Estimated by a model fitted to DFT

ML-predicted r2SCAN+rVV10 predicts that Fe2B(211)/Mo(100) has an ideal work of separation of 4.97 J/m².
ML-predicted r2SCAN+rVV10 gives KTbS2(10-11)/CaZn2P2(10-11) an ideal work of separation of 0.67 J/m².
ML-predicted r2SCAN+rVV10 gives V2AlC(0001)/TbZn(111) an ideal work of separation of 3.67 J/m².
ML-predicted r2SCAN+rVV10 gives Pt5Se4(001)/BaSnO3(110) (remark: this method failed a lab check: work of separation) an ideal work of separation of 0.81 J/m².
ML-predicted r2SCAN+rVV10 predicts that IrGe(001)/TaP(103) has an ideal work of separation of 2.22 J/m².
ML-predicted r2SCAN+rVV10 predicts that BiOCl(001) (matlockite type) with a Mg(0001) overlayer (remark: this method failed a lab check: a work of adhesion's change between two substrates) has an ideal work of separation of 0.33 J/m².
ML-predicted r2SCAN+rVV10 gives Ir3Si(110)/Bi2TeO6(010) (remark: this method failed a lab check: work of separation) an ideal work of separation of 2.77 J/m².
ML-predicted r2SCAN+rVV10 predicts that rock-salt NbN(100)/RbHoS2(11-20) (remark: this method failed a lab check: work of separation) has an ideal work of separation of 0.83 J/m².
ML-predicted r2SCAN+rVV10 predicts that Th(111)/CuAl2(101) has an ideal work of separation of 2.69 J/m².
ML-predicted r2SCAN+rVV10 predicts that NbC(001) (rock salt type) with a TiAl(101) overlayer (remark: this method has passed no lab check, and failed one on pairs that react) has an ideal work of separation of 2.8 J/m².
ML-predicted r2SCAN+rVV10 predicts that ScPt3(110)/LiC(011) (remark: this method failed a lab check: work of separation) has an ideal work of separation of 2.28 J/m².
ML-predicted r2SCAN+rVV10 gives Nb3Si2(110)/InGaP2(100) [zincblende (110)] (remark: this method failed a lab check: work of separation) an ideal work of separation of 2.99 J/m².
ML-predicted r2SCAN+rVV10 gives Rb2Se3(010)/CaO(100) an ideal work of separation of 0.41 J/m².
ML-predicted r2SCAN+rVV10 gives Hf(10-10)/Ag3PS4(010) (remark: this method failed a lab check: work of separation) an ideal work of separation of 3.03 J/m².
ML-predicted r2SCAN+rVV10 predicts that CdBr2(0001) [4H polytype]/InS(010) has an ideal work of separation of 0.18 J/m².
ML-predicted r2SCAN+rVV10 gives HfSi(210)/rhombohedral GeTe(11-20) (remark: this method failed a lab check: work of separation) an ideal work of separation of 1.26 J/m².